1. Cd3BeTe4 (I-42m), Li on Cd's site: ML-r²SCAN+rVV10 with HSE06 band edges (remark: further charges may be stable) transition level above valence band (0/-1) 0.06 eV
2. WSe2 (P63/mmc), Fe on W's site: ML-HSE06 (remark: further charges may be stable) transition level above valence band (0/-1) 0.69 eV
3. ordered Hf0.75Zr0.25O2 (P1, triclinic), Al_Hf defect: ML-r²SCAN with HSE06 band edges (remark: further charges may be stable) transition level above valence band (0/-1) 1.07 eV
4. Ag2MgGeTe4 (I-4, tetragonal), Mg_Ge defect: ML-r²SCAN with HSE06 band edges (remark: further charges may be stable) transition level above valence band (0/-1) 0.12 eV
5. SrZr2F10 (C2/c), F vacancy: ML-HSE06 (remark: further charges may be stable) transition level above valence band (0/-1) 7.98 eV
6. Ba3Nb2O2(AsO4)4 (P2_1, monoclinic), V_O defect: ML-r²SCAN with HSE06 band edges (remark: further charges may be stable) transition level above valence band (0/-1) 4.08 eV
7. Ca3Al2Sb4 (C2/c), Al on Sb's site: ML-HSE06 (remark: further charges may be stable) transition level above valence band (0/-1) 0.18 eV
8. CaIn2O4 (P21/c), Li on Ca's site: ML-DD-RSH-CAM (remark: further charges may be stable) transition level above valence band (0/-1) 1.78 eV
9. palmierite (K2Pb(SO4)2), vanadium-for-Pb substitution: ML-DD-RSH-CAM (remark: further charges may be stable) transition level above valence band (0/-1) 6.87 eV
10. Be4ZnO5 (C2/m, monoclinic), N_O defect: ML-HSE06 (remark: further charges may be stable) transition level above valence band (0/-1) 1.97 eV
11. Rb2LiAlH6 (Pmm2, orthorhombic), V_Rb defect: ML-r²SCAN with HSE06 band edges (remark: further charges may be stable) transition level above valence band (0/-1) 1.08 eV
12. Cu2CdSiSeS3 (Cm, monoclinic), Br_Se defect: ML-DD-RSH-CAM (remark: further charges may be stable) transition level above valence band (0/-1) 2.71 eV
13. As2SeS2 (P2_1/c, monoclinic), N_Se defect: ML-HSE06 (remark: further charges may be stable) transition level above valence band (0/-1) 0.61 eV
14. HfRu$_3$SO$_{12}$ (P4$_2$/mnm, tetragonal), substitutional Dy on the Ru site: ML-r²SCAN (remark: further charges may be stable; 4f levels left out) transition level above valence band (0/-1) 0.64 eV
15. ordered Ga0.2Al0.8P (Imm2, orthorhombic), O_P defect: ML-HSE06 (remark: further charges may be stable) transition level above valence band (0/-1) 1.79 eV
16. Bi3In5S12 (C2/m, monoclinic), Ni_Bi defect: ML-r²SCAN with HSE06 band edges (remark: further charges may be stable) transition level above valence band (0/-1) 0.54 eV
17. Ca5MgTe6 (C2/m, monoclinic), Co_Mg defect: ML-r²SCAN+rVV10 with HSE06 band edges (remark: further charges may be stable) transition level above valence band (0/-1) 1.43 eV
18. anti-bixbyite Mg3N2, Si_N defect: ML-DD-RSH-CAM (remark: further charges may be stable) transition level above valence band (0/-1) 2.61 eV
19. BeZnSi2P4 (I-4, tetragonal), Te_P defect: ML-r²SCAN with HSE06 band edges (remark: further charges may be stable) transition level above valence band (0/-1) 2.11 eV
20. FeS2 (Pnnm, orthorhombic), N_S defect: ML-r²SCAN with HSE06 band edges (remark: further charges may be stable) transition level above valence band (0/-1) 1.11 eV
21. ordered ZnSnAs1.5P0.5 (Cc, monoclinic), V_P defect: ML-HSE06 (remark: further charges may be stable) transition level above valence band (0/-1) 0.61 eV
22. BeCaPF (Aem2, orthorhombic), Ca_Be defect: ML-r²SCAN with HSE06 band edges (remark: further charges may be stable) transition level above valence band (0/-1) 2.34 eV
23. Zn(N3)2 (P21/c), N vacancy: ML-HSE06 (remark: further charges may be stable) transition level above valence band (0/-1) 4.08 eV
24. Sr(SCN)2 (C2/c, monoclinic), S_i defect: ML-DD-RSH-CAM (remark: further charges may be stable) transition level above valence band (0/-1) 4.24 eV